Rough figures, taken from calculations and perturbed at random

With approximate hybrid DFT (HSE06), we obtain for N on O's site next to Si on Hf's site in HfO2 in Pca21 (remark: some electrons of N_O–Si_Hf(-2) may be the host's own) a (-1/-2) thermodynamic transition level above the valence band edge of 5.84 eV. Calculations on Ca replacing Ga paired with Li replacing Ga in GaN (gallium nitride) with approximate hybrid DFT (HSE06) yield an E_bind (Fermi energy at the conduction band edge, > 0 is attractive) of -1.03 eV.